Neural-network predictions (not first-principles results)

With ML-r2SCAN+rVV10, we obtain for N7H5Cl2O2Re in P2_1/m a second-order elastic constant C33 of 43 GPa. With ML-r2SCAN, we obtain for LaNbGe in P-62m a density of electronic states at εF of 0.636 per eV per atom.